- ZnInFe2N2O10 in #4: ML-r2SCAN+U+rVV10 saturation magnetisation μ_0M_s 0.00 T
- KCr5Se8(20-1) slab in #12: ML-DFT (r2SCAN) position of filled surface states above the valence band edge 0.17 eV
- CoZnSi in P-6m2: ML-DFT (r2SCAN) intensity reflection coefficient at 633 nm 48 %
- GdAgGe2Te2 in P21/m: ML-DFT (r2SCAN) phonon cutoff frequency 197 cm⁻¹
- LiI·H2O in #51: ML-DFT (r2SCAN) elastic tensor component C44 9 GPa
- BiInRuO6 in #163: ML-DFT (r2SCAN) magnetic transition temperature (MFA) 246 K
- ZnAlVO4 in #74: ML-r2SCAN+U and HSE06 refractive index n 2.0
- SrLa2CoO6 in Cmc21: ML-r2SCAN+U and HSE06 ionic contribution to the dielectric constant 12
- TiAg5P in #123: ML-DFT (r2SCAN) imaginary permittivity ε″ at 633 nm 19
- Hf2B2O7 in Pmn21, at 300 K: ML-DFT (r2SCAN) frequency ω at which the normalized cumulative κL reaches 90% 172 cm⁻¹
- Ca2Rh4GaNi3 in #115: ML-DFT (r2SCAN) optical dielectric constant (real part, 633 nm) -9
- Sr3LaWN5 in #11, at 300 K: ML-DFT (r2SCAN) lattice contribution to the thermal conductivity 3.1 W/(m·K)